1. trigonal MgSbTe2I in P321, No. 150: ML-r²SCAN shifted to the HSE06 gap long-wavelength limit of the optical refractive index n∞ 3.2
2. Sc2H4N6O2 in C2/c: ML-r²SCAN+rVV10 shifted to the HSE06 gap long-wavelength limit of the optical refractive index n∞ 1.9
3. orthorhombic C10H18N4O2 in P21212, No. 18: ML-r²SCAN+rVV10 shifted to the HSE06 gap long-wavelength limit of the optical refractive index n∞ 1.6
4. trigonal NaRaLaH6 in P3, No. 143: ML-r²SCAN shifted to the HSE06 gap long-wavelength limit of the optical refractive index n∞ 2.0
5. SrCaUO5 in C2/c: ML-r²SCAN shifted to the HSE06 gap+SOC long-wavelength limit of the optical refractive index n∞ 1.9
6. triclinic Na3Li3GaPtO6 in P1, No. 1: ML-r²SCAN shifted to the HSE06 gap long-wavelength limit of the optical refractive index n∞ 1.9
7. monoclinic KCaPO4 in P21/c, No. 14: ML-r²SCAN shifted to the HSE06 gap long-wavelength limit of the optical refractive index n∞ 1.58
8. trigonal CsY2AuO4 in P-3m1, No. 164: ML-r²SCAN shifted to the HSE06 gap long-wavelength limit of the optical refractive index n∞ 2.0
9. triclinic C12H17Cl2Br2O3Re in P1, No. 1: ML-r²SCAN+rVV10 shifted to the HSE06 gap long-wavelength limit of the optical refractive index n∞ 1.8
10. RbCuC2 in P4/mmm: ML-r²SCAN shifted to the HSE06 gap long-wavelength limit of the optical refractive index n∞ 1.9
11. H33C23BrN4O6 in P-1: ML-r²SCAN+rVV10 shifted to the HSE06 gap long-wavelength limit of the optical refractive index n∞ 1.7
12. tetragonal LiAcW2O8 in I-4, No. 82: ML-r²SCAN shifted to the HSE06 gap long-wavelength limit of the optical refractive index n∞ 2.0
13. triclinic C17H8F3N5 in P-1, No. 2: ML-r²SCAN+rVV10 shifted to the HSE06 gap long-wavelength limit of the optical refractive index n∞ 2.0
14. monoclinic N15H13ClO3S in P21, No. 4: ML-r²SCAN+rVV10 shifted to the HSE06 gap long-wavelength limit of the optical refractive index n∞ 1.7
15. monoclinic AsH12C20NF4 in P21/c, No. 14: ML-r²SCAN+rVV10 shifted to the HSE06 gap long-wavelength limit of the optical refractive index n∞ 1.9
16. monoclinic NH4Al(NH3)F4 in C2/m, No. 12: ML-r²SCAN+rVV10 shifted to the HSE06 gap long-wavelength limit of the optical refractive index n∞ 1.44